Approximate values from a learned model for possibly hypothetical materials (not first-principles results)

crystal; symmetry; system; functional; remark; result
orthorhombic CaMnNCl; Pmmn; -; ML-HSE06; -; predicted bandgap 2.18 eV
orthorhombic FrCuS; Cmcm; -; ML-r2SCAN+rVV10; -; K_0 18.5 GPa
LuB2/c-BN(110); -; -; ML-r2SCAN; -; specific interface energy γ_i 3.92 J m⁻²
orthorhombic Cu2MgGePo4; Pmc21; (010) facet; ML-r2SCAN; -; E_surf 0.20 J m⁻²
non-crystalline tellurium zirconium aluminum oxide (Zr/(Te+Zr+Al) = 0.25, Al/(Te+Zr+Al) = 0.12); -; -; ML-r2SCAN+rVV10; a learned potential made the glass; elastic modulus (E) 58 GPa
monoclinic Bi3SbS6; Cm; -; ML-r2SCAN+rVV10; -; shear modulus 16.7 GPa
amorphous Zn51Si23W16Ca10 oxide; -; -; ML-r2SCAN+rVV10; a learned potential made the glass; elastic modulus (E) 69 GPa
hexagonal Hf5Ge3; P63/mcm; -; ML-r2SCAN; -; direction-averaged coefficient of linear thermal expansion (CLTE) at 300 K 7.9 ×10⁻⁶ K⁻¹
Fm-3m SrCl2(111) on Pm-3m ScPt3(110), fit 3; -; -; ML-r2SCAN+rVV10; this method failed a lab check; work of interfacial separation 1.00 J m⁻²
orthorhombic TaICl3; Immm; (011) facet; an ML model of the study of adsorption in HSE06+D4 (starting from r2SCAN+rVV10's structures); -; energy of adsorption of hydrogen from D4-corrected HSE06 0.70 eV
PbB4O7; Pmn21; O migration by the vacancy mechanism, charge: -2, path: the easiest; ML-HSE06 on a learned potential's paths; -; migration energy 1.40 eV
RhSn on AlSb(001); -; -; ML-r2SCAN with HSE06 band edges; this method failed a lab check; electron injection barrier 0.94 eV
monoclinic AlBi3Rh4W4O24; P21/m; temperature: 300; ML-r2SCAN+D4; -; isotopically pure average lattice thermal conductivity at 300 K (r2SCAN, BTE) 3.02 W/m·K
orthorhombic Ti3Si; Pnma; -; ML-r2SCAN; -; E_form -0.50 eV per atom
amorphous Ta63Ti22Ga11Nb4 oxide; -; -; ML-r2SCAN with HSE06's shift; "a learned potential made the glass; this method failed a lab check"; predicted optical gap E_opt from Tauc extrapolation 4.40 eV
Fm-3m NaH(100) on R-3m GeSb2Te4(0001); -; -; ML-r2SCAN+rVV10 with HSE06 band edges; -; VBO (film relative to the substrate) -0.69 eV
orthorhombic LaFe2C2; Cmcm; (130) facet; ML-RPBE; -; RPBE ΔE_ads(*N) -1.05 eV
orthorhombic SnTe; Pnma; substitutional As on the Te site (AsTe), growth conditions most conducive to defect formation; ML-r2SCAN+rVV10 with HSE06 band edges; further charges may be stable; ΔH_f (E_F = E_VBM + E_g/2) 0.23 eV
tetragonal ordered Mg0.4Cd0.6Se; I-4m2; substitutional Co on the Cd site (CoCd); an ML model of the study of a defect (r2SCAN+rVV10, against HSE06's band edges, with one trapped carrier's self-interaction removed); further charges may be stable; defect formation energy for a midgap Fermi level, minimized over the allowed atomic chemical potentials 0.21 eV
rhombohedral MgAg4As2; R-3m; -; ML-r2SCAN; -; plasma frequency 2.41 eV
monoclinic K2Cd3GeP4; Cm; -; ML-r2SCAN+rVV10; -; predicted bandgap 0.00 eV
Pt2Ge/Ga2AsP(001); -; -; ML-r2SCAN; -; specific interface energy γ_i 0.38 J m⁻²
YNb5C5; C2/m; -; ML-r2SCAN; -; predicted bandgap 0.00 eV
GaP0.625As0.375/Al0.875Ga0.125As0.75Sb0.25 heterostructure on GaAs(001); -; -; ML-HSE06 + spin-orbit coupling; this method failed a lab check; VBO (first layer relative to the second layer) -0.15 eV